compound & theory & specific interfacial energy [J/m2] \\
\hline
InGaAs$_2$(001) contacted by CaSi$_2$ & ML-r2SCAN & -0.6 \\
Ti2AlC on 4H-SiC(000-1) & ML-r2SCAN & -1.1 \\
InAlAs$_2$(001) contacted by CuAl$_2$ & ML-r2SCAN & 0.8 \\
ZnO(000$\bar{1}$) contacted by Ta$_2$B & ML-r2SCAN & -1.1 \\
GaAs(001) contacted by RhPb & ML-r2SCAN & 0.6 \\
ErH2 in contact with InGaP2(110) & ML-r2SCAN & -0.1 \\
CoAl on AlGaN2(000-1) & ML-r2SCAN & 1.6 \\
AlGaN$_2$(10$\bar{1}$0) contacted by ScIr$_2$ & ML-r2SCAN & 1.0 \\
GaN(0001) contacted by ZrIr$_3$ & ML-r2SCAN & 1.5 \\
Ge(110) contacted by YNi$_3$ & ML-r2SCAN & -0.3 \\
CdZnTe$_2$(001) contacted by Cr$_3$Si & ML-r2SCAN & 2.1 \\
TiFe on 3C-SiC(001) & ML-r2SCAN & 1.8 \\
InAlAs$_2$(001) contacted by TiAl$_3$ & ML-r2SCAN & 0.9 \\
α-FeSi2 on InAlAs2(001) & ML-r2SCAN & 1.9 \\
Si(001) contacted by PtZn, with B segregation & ML-r2SCAN & 0.5 \\
NbAl3 on Ga2AsP(110) & ML-r2SCAN & 1.3 \\
Pt7Cu on Si(111) & ML-r2SCAN & -3.4 \\
SrSi on Ge(111) & ML-r2SCAN & -0.1 \\
diamond(001) contacted by ZrB$_2$ & ML-r2SCAN & 4.6 \\
YCu2 on InAs(001) & ML-r2SCAN & -0.9 \\
InGaP$_2$(110) contacted by WGe$_2$ & ML-r2SCAN & 1.2 \\
AuAl2 on InAlP2(110) & ML-r2SCAN & 0.9 \\
CdSe(000$\bar{1}$) contacted by NiAl & ML-r2SCAN & 1.1 \\
CdTe(110) contacted by TiCu & ML-r2SCAN & 0.3 \\